Approximate values from a learned model for real and hypothetical materials (not first-principles results):

- wurtzite-structured ZnO (10$\bar{1}$0)–Ni (001) interface: ML-r²SCAN+rVV10 with HSE06 band edges electron injection barrier 0.2 eV
- tetragonal SiC$_2$Co$_3$ (P4/mmm, #123), (103) slab: ML-r2SCAN WF 4.9 eV